formula, method, remark, interfacial work of separation [J/m2]
BeS(110) covered by Y3Ge4(001), ML-r²SCAN+rVV10, this method failed a lab check, 0.84
I4/mmm Sr2TiO4(001) on Fm-3m Ar(110), ML-r²SCAN+rVV10, this method failed a lab check, 0.16
Fm-3m Al(100) on P63/mmc MoTe2(0001), ML-r²SCAN+rVV10, this method failed a lab check, 0.45
hexagonal MoS2(0001) covered by HoN(100), ML-r²SCAN+rVV10, this method failed a lab check, 0.64